Machine-learning estimates, not calculations

Task: estimate the surrogate r2SCAN+rVV10 result for I-4 Ni3P(110) on Pm-3m TiRu(100).
Answer: work of separation 4.55 J/m²

Q: What does surrogate r2SCAN+rVV10 give for NbGa₃(112) [I4/mmm] on a TiSi₂(010) [Cmcm] substrate?
A: The work of separation is 3.09 J/m².

Task: estimate the surrogate r2SCAN+rVV10 result for Pm-3m HoTl(111) on R-3m B6O(10-11) (remark: this method failed a lab check: work of separation).
Answer: work of separation 3.23 J/m²

Q: What does surrogate r2SCAN+rVV10 give for LaH₂(111) [Fm3̄m] on a Zr₅Si₃(0001) [P6₃/mcm] substrate?
A: The work of separation is 1.94 J/m².

Q: What does surrogate r2SCAN+rVV10 give for Pnma NaMgF3(001) on F-43m ScNiSb(110)?
A: The work of separation is 0.58 J/m².

Q: What does surrogate r2SCAN+rVV10 give for Ti(0001)/Al₂O₃(100) (β-gallia structure) (remark: this method failed a lab check: a work of adhesion's change between two substrates)?
A: The work of separation is 1.28 J/m².

Task: estimate the surrogate r2SCAN+rVV10 result for NdCd(100) [Pm3̄m] on a Co₂FeSi(100) [Fm3̄m] substrate.
Answer: work of separation 3.87 J/m²

Task: estimate the surrogate r2SCAN+rVV10 result for Ti₅Si₃(101̄1) [P6₃/mcm] on a MgI₂(0001) [P3̄m1] substrate (remark: this method failed a lab check: work of separation).
Answer: work of separation 0.48 J/m²

Task: estimate the surrogate r2SCAN+rVV10 result for WC(101̄0) [P6̄m2] on a MoO₂(100) [P2₁/c] substrate.
Answer: work of separation 2.09 J/m²

Task: estimate the surrogate r2SCAN+rVV10 result for BaPd(010) [Cmcm] on a MgCl₂(0001) [P3̄m1] substrate (remark: this method failed a lab check: work of separation).
Answer: work of separation 0.28 J/m²

Q: What does surrogate r2SCAN+rVV10 give for HfO₂(001) [P4₂/nmc] on a SrGeO₃(111̄) [C2/c] substrate?
A: The work of separation is 1.3 J/m².

Q: What does surrogate r2SCAN+rVV10 give for TiO(001) [C2/m] on an Ag₂SO₄(001) [Fddd] substrate (remark: this method failed a lab check: work of separation)?
A: The work of separation is 2.12 J/m².

Task: estimate the surrogate r2SCAN+rVV10 result for Li₃Sb(111) [Fm3̄m] on a Nd₂O₂Te(103) [I4/mmm] substrate.
Answer: work of separation 0.75 J/m²

Q: What does surrogate r2SCAN+rVV10 give for Fm-3m ThP(100) on Pnnm FeSe2(101) (remark: this method failed a lab check: work of separation)?
A: The work of separation is 1.3 J/m².

Task: estimate the surrogate r2SCAN+rVV10 result for Ru(0001) [P6₃/mmc] on a Zr₅Al₃C(0001) [P6₃/mcm] substrate.
Answer: work of separation 4.68 J/m²

Q: What does surrogate r2SCAN+rVV10 give for Sb(0001) on Y-ended YB2(11−21) (aluminium diboride structure) (remark: this method has passed no lab check, and failed one on pairs that react)?
A: The work of separation is 1.37 J/m².